Estimated by a model fitted to DFT

At the ML-predicted r2SCAN+rVV10 level, I41/amd LuVO4(110) on P-3c1 Mg4Nb2O9(0001) shows a work of separation W_sep of 0.85 J m-2. According to ML-predicted r2SCAN+rVV10, a TiC(100) [Fm-3m]/Nb4N5(001) [I4/m] junction has a work of separation W_sep of 4.15 J m-2. At the ML-predicted r2SCAN+rVV10 level, a NbTe2(20-1) [C2/m]/Mg(0001) [P6_3/mmc] junction shows a work of separation W_sep of 0.82 J m-2. At the ML-predicted r2SCAN+rVV10 level, an AgInTe2(110) [I-42d]/GaN(110) [F-43m] junction shows a work of separation W_sep of 0.94 J m-2. At the ML-predicted r2SCAN+rVV10 level, Fm-3m Cu(100) on F-43m CuBr(100) (remark: this method failed a lab check: work of separation) shows a work of separation W_sep of 1.3 J m-2. According to ML-predicted r2SCAN+rVV10, P-4m2 CdZnTe2(100) [zincblende (110)] on Pm-3m PbTiO3(110) has a work of separation W_sep of 0.56 J m-2. At the ML-predicted r2SCAN+rVV10 level, a LiAlGe(110) [F-43m]/RbSmSe2(10-14) [R-3m] junction shows a work of separation W_sep of 0.67 J m-2. According to ML-predicted r2SCAN+rVV10, P4/mbm YB4(100) on F-43m GaAs(111)A (remark: this method failed a lab check: work of separation) has a work of separation W_sep of 2.24 J m-2.